Estimates for ideal, clean interfaces

Cmcm YGe(010) deposited on P63/mmc SrAgP(0001)
functional: ML-predicted r²SCAN+rVV10
remark: this method failed a lab check: work of separation
work of separation: 1.7 J m-2

Pm-3m TmAu(110) deposited on Fm-3m ScB12(110)
functional: ML-predicted r²SCAN+rVV10
work of separation: 3.3 J m-2

Fm-3m NbN(100) deposited on Pnma MgB4(101)
functional: ML-predicted r²SCAN+rVV10
remark: this method failed a lab check: work of separation
work of separation: 2.3 J m-2

Pnnm Zr2Se(010) on P6/mmm NdGa2(0001)
functional: ML-predicted r²SCAN+rVV10
work of separation: 2.4 J m-2

Pnma TiB(001) on R3c Ag3AsS3(11-20)
functional: ML-predicted r²SCAN+rVV10
remark: this method failed a lab check: work of separation
work of separation: 3.1 J m-2

F-43m YNiSb(100) deposited on Pm-3m Na3OCl(100)
functional: ML-predicted r²SCAN+rVV10
work of separation: 1.5 J m-2

Fd-3m LiZn(100) deposited on Ccce AuSn4(010)
functional: ML-predicted r²SCAN+rVV10
work of separation: 1.6 J m-2

Pbam Ti9Se2(010) deposited on Pa-3 MgTe2(100)
functional: ML-predicted r²SCAN+rVV10
remark: this method failed a lab check: work of separation
work of separation: 1.7 J m-2

I-4 Ti3Ge(110) deposited on Fd-3m NdMg2(110)
functional: ML-predicted r²SCAN+rVV10
work of separation: 2.3 J m-2

R-3 Pd20Te7(11-20) deposited on Pm-3m ThTe(111)
functional: ML-predicted r²SCAN+rVV10
work of separation: 3.4 J m-2

P4/nmm SrHBr(001) deposited on C2/m BaBiO3(10-1)
functional: ML-predicted r²SCAN+rVV10
work of separation: 0.7 J m-2

P42/mnm MoO2(101) deposited on P63/mmc Zr(0001)
functional: ML-predicted r²SCAN+rVV10
work of separation: 4.4 J m-2

Zr-terminated Zr2SnC(0001) (211 MAX structure) covered by CuAu(101)
functional: ML-predicted r²SCAN+rVV10
remark: this method has passed no lab check, and failed one on pairs that react
work of separation: 3.7 J m-2

P-62m Pd2Si(0001) deposited on P42/mnm ZnF2(101)
functional: ML-predicted r²SCAN+rVV10
remark: this method failed a lab check: work of separation
work of separation: 0.8 J m-2

I41/amd ScVO4(110) deposited on P42/mnm MgTa2O6(100)
functional: ML-predicted r²SCAN+rVV10
work of separation: 2 J m-2

P21212 Pd7Se4(110) deposited on Pbam Ru5Si3(010)
functional: ML-predicted r²SCAN+rVV10
work of separation: 3.1 J m-2

TiAl(101) on W2B(101) (CuAl2 structure)
functional: ML-predicted r²SCAN+rVV10
remark: this method has passed no lab check, and failed one on pairs that react
work of separation: 4.5 J m-2

P-3c1 Mg4Nb2O9(0001) deposited on R-3 MgTiO3(0001)
functional: ML-predicted r²SCAN+rVV10
work of separation: 2.6 J m-2

Fm-3m CaS(100) deposited on P4/nmm ThOSe(001)
functional: ML-predicted r²SCAN+rVV10
work of separation: 0.8 J m-2

Pm-3m Ti3AlC(100) on Fd-3m Co3O4(100)
functional: ML-predicted r²SCAN+rVV10
remark: this method failed a lab check: work of separation
work of separation: 6.9 J m-2

I4/mcm Ta2Ni(101) on P21/c Ca3WO6(10-1)
functional: ML-predicted r²SCAN+rVV10
remark: this method failed a lab check: work of separation
work of separation: 2.2 J m-2

Pm-3m Na3OCl(110) on P42/ncm AuI(001)
functional: ML-predicted r²SCAN+rVV10
work of separation: 0.4 J m-2

Fm-3m VN(100) deposited on P-3m1 ZrSe2(0001)
functional: ML-predicted r²SCAN+rVV10
remark: this method failed a lab check: work of separation
work of separation: 0.7 J m-2

P63/mmc Mg(0001) deposited on P63/mmc RhTe(10-11)
functional: ML-predicted r²SCAN+rVV10
work of separation: 1.9 J m-2